Estimates for ideal, clean interfaces

Crystal & Theory & Remark & Result \\
\hline
rhombohedral NaHF2(01-12)/monoclinic HfO2(10-1) junction & ML-r²SCAN+rVV10 & - & interface separation energy 1.19 J m⁻² \\
cubic AuZn(110)/tetragonal ZrO2(101) junction & ML-r²SCAN+rVV10 & this method failed a lab check: work of separation & interface separation energy 0.99 J m⁻² \\
cubic CoGa(111)/orthorhombic NiSi(001) junction & ML-r²SCAN+rVV10 & - & interface separation energy 4.01 J m⁻² \\
film of CoAl(110) on CaWO4(001) & ML-r²SCAN+rVV10 & this method failed a lab check: a work of adhesion's change between two substrates & work of interfacial separation per unit area 0.64 J m⁻² \\
tetragonal Nb5Ge3(110)/cubic PbTe(110) junction & ML-r²SCAN+rVV10 & this method failed a lab check: work of separation & interface separation energy 1.96 J m⁻² \\
cubic Ni(110)/cubic Ca(111) junction & ML-r²SCAN+rVV10 & - & interface separation energy 3.14 J m⁻² \\
hexagonal Hf5Si3(10-10)/cubic Co2FeAl(110) junction & ML-r²SCAN+rVV10 & - & interface separation energy 4.34 J m⁻² \\
monoclinic Cu2GeSe3(010)/cubic NaCl(110) junction & ML-r²SCAN+rVV10 & - & interface separation energy 0.5 J m⁻² \\
Pnma ZrPtGe(100) on Fm-3m InTe(100) & ML-r²SCAN+rVV10 & - & interface separation energy 2.27 J m⁻² \\
monoclinic NbAs2(20-1)/tetragonal VNi3(001) junction & ML-r²SCAN+rVV10 & - & interface separation energy 3.72 J m⁻² \\
tetragonal Ba2Nb5O9(001)/cubic Ti3AlC(100) junction & ML-r²SCAN+rVV10 & - & interface separation energy 3.48 J m⁻² \\
cubic CsH(100)/cubic Cs2ZrCl6(100) junction & ML-r²SCAN+rVV10 & - & interface separation energy 0.19 J m⁻² \\
film of Tl(0001) on rutile-structured GeO2(100) & ML-r²SCAN+rVV10 & this method failed a lab check: a work of adhesion's change between two substrates & work of interfacial separation per unit area 0.58 J m⁻² \\
hexagonal MoN(10-10)/monoclinic NdS2(100) junction & ML-r²SCAN+rVV10 & this method failed a lab check: work of separation & interface separation energy 1.37 J m⁻² \\
hexagonal HfB2(10-11)/cubic TiRu(100) junction & ML-r²SCAN+rVV10 & - & interface separation energy 4.8 J m⁻² \\
cubic LiTl(100)/tetragonal Ta5Si3(110) junction & ML-r²SCAN+rVV10 & - & interface separation energy 2.57 J m⁻² \\
tetragonal Ta2Ni(211)/cubic CsAu(110) junction & ML-r²SCAN+rVV10 & this method failed a lab check: work of separation & interface separation energy 1.66 J m⁻² \\
film of Re(0001) on Al2SiO5(001) & ML-r²SCAN+rVV10 & this method failed a lab check: a work of adhesion's change between two substrates & work of interfacial separation per unit area 1.28 J m⁻² \\
orthorhombic InGaN2(010) [wurtzite (10-10)]/orthorhombic Ba3P4(110) junction & ML-r²SCAN+rVV10 & - & interface separation energy 1.4 J m⁻² \\
P63/mmc Ta4AlC3(0001) on Fd-3m LaRh2(110) & ML-r²SCAN+rVV10 & - & interface separation energy 4.38 J m⁻² \\
cubic Ir(100)/monoclinic Ag2SiS3(001) junction & ML-r²SCAN+rVV10 & this method failed a lab check: work of separation & interface separation energy 1.7 J m⁻² \\
cubic InAs(111)A/rhombohedral AlF3(0001) junction & ML-r²SCAN+rVV10 & - & interface separation energy 0.58 J m⁻² \\
Ga(010) on SnO2-ended BaSnO3(001) (cubic perovskite structure) & ML-r²SCAN+rVV10 & this method failed a lab check: a work of adhesion's change between two substrates & work of interfacial separation per unit area 1.63 J m⁻² \\
hexagonal WB2(0001)/orthorhombic WP2(010) junction & ML-r²SCAN+rVV10 & - & interface separation energy 3.74 J m⁻² \\